Properties predicted by machine learning for possibly hypothetical materials (not calculations)

ML-r2SCAN with HSE06 band edges run on Na2CdO2 (I4/mmm, tetragonal), F dopant on an O site (F_{O}), in the growth that favours it most (remark: further charges may be stable) finished: formation energy with Fermi level in mid gap = 0.29 eV
ML-r2SCAN with HSE06 band edges run on SrFe2(AsO4)2 (P21/c, monoclinic), Al dopant on a Fe site (Al_{Fe}), in the growth that favours it most (remark: further charges may be stable) finished: formation energy with Fermi level in mid gap = 1.41 eV